Estimated by a model fitted to DFT

Compound; Method; Remark; Work of separation [J m⁻²]
orthorhombic InGaN2 (010) [wurtzite (10-10)] with a hexagonal ZnO (0001)B overlayer; ML-predicted r2SCAN+rVV10; -; 2.4
rhombohedral KPrTe2 (0001) with a bcc Na (110) overlayer; ML-predicted r2SCAN+rVV10; this method failed a lab check: work of separation; 0.27
γ-AgI (100) with a pyrite-type RuTe2 (100) overlayer; ML-predicted r2SCAN+rVV10; -; 0.8
I-42d AgAlTe2(103) on P63/mmc MoS2(0001); ML-predicted r2SCAN+rVV10; -; 0.22
cubic InAs (110) with a hexagonal Sc2O2S (0001) overlayer; ML-predicted r2SCAN+rVV10; -; 0.31
cubic TiN (100) with a cubic FeRh (111) overlayer; ML-predicted r2SCAN+rVV10; -; 2.27
trigonal TiS2 (0001) with a cubic PdCu3 (111) overlayer; ML-predicted r2SCAN+rVV10; this method failed a lab check: work of separation; 1.5
cubic NaF (100) with a rock-salt ThP (100) overlayer; ML-predicted r2SCAN+rVV10; this method failed a lab check: work of separation; 0.44